Approximate values: calculated results with some random noise added.

Q: What is the approximate HSE (+2/0) transition level above the valence band for As incorporated on the Ge sublattice complexed with F incorporated on the O sublattice in argutite (germanium dioxide)? A: 3.26 eV.
For a system consisting of Ru diffusing interstitially in bulk 2H-tungsten diselenide (neutral charge state, unpaired electrons: 2), the approximate r²SCAN E_m in the (0 0 1) plane is about 0.8 eV.
For reference, the approximate HSE (−1/−2) double acceptor level above the valence band for Ge on C's site next to interstitial C in C (Fd-3m) (remark: Ge_C–C_i(-2) may not be converged) is 4.91 eV.
The approximate r²SCAN value of the vacancy formation energy (VFE) for migration of the Zn_Ni–Vac_Ni pair in fcc nickel is about 1.9 eV.
Approximate HSE predicts the association energy (> 0 is attractive) for neutral defects for Si incorporated on the In sublattice complexed with a vacant P site in zinc blende indium phosphide (F-43m, No. 216) to be about 0.94 eV.
Entry for a substitutional Se dopant complexed with a substitutional Te dopant in diamond cubic silicon (Fd-3m, No. 227): approximate HSE association energy (> 0 is attractive) for n-type limit, E_F = E_c = about 1.5 eV.
The approximate HSE result for the dopant segregation energy (interface minus Si bulk) of a substitutional N impurity (Ge or Si site) at the Si0.5Ge0.5-on-Si(110) interface (1.19×10¹⁴/cm²) (remark: another sort of site lies lower; the alloy is an ordered stand-in) is -0.08 eV.
For a SnSe/PbI2 van der Waals heterostructure, the conduction band offset of the top layer with respect to the bottom layer at the approximate r²SCAN+rVV10 with HSE06 band edges level of theory is 1.1 eV.
As for As- or P-site Sb at the In0.5Ga0.5As-on-InP(001) interface (1.43×10¹⁴/cm²), the shift of the VBO and CBO (In0.5Ga0.5As − InP) with approximate HSE comes out at about 0.01 eV.
